{"formula": "Au", "sg": "Fm-3m", "case": "dilute Ni solute", "xc": "ML-DFT-r2SCAN", "ΔH_sol (elemental solute reference) [eV]": 0.5}
{"formula": "amorphous Fe54Ti46 oxynitride with 54% N", "xc": "ML-r2SCAN with HSE06's shift", "remark": "a learned potential made the glass; this method failed a lab check", "predicted optical gap E_opt from Tauc extrapolation [eV]": 2.9}
{"formula": "MnZnSi2As4", "sg": "I-4", "xc": "ML-r2SCANh", "predicted energy gap [eV]": 1.8}
{"formula": "P63/mmc PtSn(10-10) on Fm-3m PbSe(100)", "xc": "ML-r2SCAN+rVV10", "remark": "this method failed a lab check", "work of separation [J m⁻²]": 0.7}
{"formula": "film of Sb(0001) on Sr-terminated SrHfO3(010)", "xc": "ML-r2SCAN+rVV10", "remark": "this method failed a lab check", "work of separation [J m⁻²]": 0.4}
{"formula": "Ba9Mn8SiSn3O31", "sg": "P-1", "case": "(11-1) facet, from the bulk band edges", "xc": "ML-r2SCAN+U", "ionization potential (IP) [eV]": 4.1}
{"formula": "NbTeSe", "sg": "P21/m", "case": "(10-3) facet", "xc": "ML-r2SCAN+rVV10", "surface energy [J m⁻²]": 0.3}
{"formula": "ordered Rb1.5Na1.5TlTe2O6", "sg": "P21", "xc": "ML-DFT-HSE06", "ε∞": 3.2}
{"formula": "Li3Zr2Ir4Te12", "sg": "F-43m", "case": "Zr migration by the vacancy mechanism, path: the easiest", "xc": "ML-r2SCAN on a learned potential's paths", "migration barrier Em [eV]": 2.2}
{"formula": "RbBaHgSb", "sg": "P4/nmm", "case": "(100) facet, from the bulk band edges", "xc": "ML-r2SCAN+rVV10", "ionization potential (IP) [eV]": 3.2}
{"formula": "Al0.5625In0.4375Sb/Ga0.5625In0.4375Sb heterojunction (substrate: In0.5625Ga0.4375As(110))", "xc": "ML-HSE06 with spin–orbit coupling", "remark": "this method failed a lab check", "CBM of the second layer relative to the first layer [eV]": -0.2}
{"formula": "Ta4Cu2Mo3S12O6", "sg": "P1", "xc": "ML-DFT-r2SCAN", "predicted energy gap [eV]": 0.7}
{"formula": "interface between a-Nb0.9Al0.1O2.4 and Si", "xc": "ML-r2SCAN with hybrid band edges", "remark": "a learned potential made the glass; this method failed a lab check", "conduction band discontinuity (insulator relative to the semiconductor) [eV]": 0.2}
{"formula": "Sr6CaZr(BO3)6", "sg": "R-3", "case": "Nd substituting for Ca, in the growth that favours it most", "xc": "ML-r2SCAN with HSE06 band edges", "remark": "further charges may be stable", "midgap formation energy [eV]": -0.6}
{"formula": "melt-quenched amorphous Si–Te–Se (26 at.% Si, 5 at.% Te and 69 at.% Se)", "xc": "ML-r2SCAN with HSE06's shift", "remark": "a learned potential made the glass; this method failed a lab check", "predicted optical gap E_opt from Tauc extrapolation [eV]": 1.9}
{"formula": "Ca3Zn4NiGe3", "sg": "Imma", "case": "(103) facet", "xc": "ML-DFT-r2SCAN", "surface energy [J m⁻²]": 0.9}
{"formula": "W15Mo16Fe", "sg": "F-43m", "xc": "ML-r2SCAN, quasi-harmonic to first order", "r²SCAN orientation-averaged coefficient of linear thermal expansion at room temperature [ppm/°C]": 5}
{"formula": "NiCo5S8", "sg": "F-43m", "xc": "ML-DFT-r2SCAN", "remark": "without LO-TO splitting", "highest-frequency Γ mode without LO–TO splitting [cm^-1]": 401}
{"formula": "Ba(ONa)Cl·2H2O", "sg": "P4/nmm", "xc": "ML-r2SCAN+rVV10", "shear modulus G [GPa]": 16}
{"formula": "ordered SrTe0.5S0.5", "sg": "R-3m", "case": "at 300 K", "xc": "ML-r2SCAN+rVV10", "isotopically pure lattice thermal conductivity [W/m-K]": 5}
{"formula": "ZrTi5Ir6", "sg": "Cmmm", "xc": "ML-DFT-r2SCAN", "Drude plasma energy ħΩ_p [eV]": 4.5}
{"formula": "Pt3W on amorphous ZrO2", "xc": "ML-DFT-r2SCAN", "remark": "a learned potential made the glass", "ideal work of separation with unrelaxed surfaces [J m⁻²]": 1.9}
{"formula": "Cd3MgTe4", "sg": "P-43m", "case": "neutral Cd vacancy, Cd-rich", "xc": "ML-r2SCAN+rVV10", "E_f [eV]": 3.1}
{"formula": "BaPd4BiP2", "sg": "P4/mmm", "case": "(111) facet", "xc": "ML-RPBE", "RPBE adsorption energy of OH [eV]": -0.3}
{"formula": "film of Al(111) on YPO4(100)", "xc": "ML-r2SCAN+rVV10 with HSE06 band edges", "n-type SBH [eV]": 2.9}
{"formula": "melt-quenched amorphous Ti–B–N–H (19 at.% Ti, 42 at.% B, 23 at.% N and 16 at.% H, ρ = 3.049 g/cm³)", "xc": "ML-r2SCAN+rVV10", "remark": "a learned potential made the glass", "E_form [eV per atom]": -0.4}
{"formula": "La2Pt2In", "sg": "P4/mbm", "case": "(100) facet", "xc": "ML-DFT-r2SCAN", "surface energy [J m⁻²]": 1.0}
{"formula": "HfPt3 on β-Ga2O3(001)", "xc": "ML-r2SCAN with HSE06 band edges", "remark": "this method failed a lab check", "n-type SBH [eV]": 0.5}
{"formula": "Sr2AlSnP", "sg": "P21/m", "case": "at 300 K", "xc": "ML-r2SCAN+rVV10", "isotopically pure lattice thermal conductivity [W/m-K]": 2.4}
{"formula": "Pd5BiAl", "sg": "C2/m", "xc": "ML-DFT-r2SCAN", "shear modulus G [GPa]": 39}
{"formula": "Si0.28125Ge0.71875/In0.875Al0.125P on Ge(001)", "xc": "ML-HSE06 with spin–orbit coupling", "remark": "this method failed a lab check", "VBM of the first layer relative to the second layer [eV]": 0.7}
{"formula": "Ta3V", "sg": "Pm", "case": "neutral vanadium vacancy defect, V-rich", "xc": "ML-DFT-r2SCAN", "E_f [eV]": 2.7}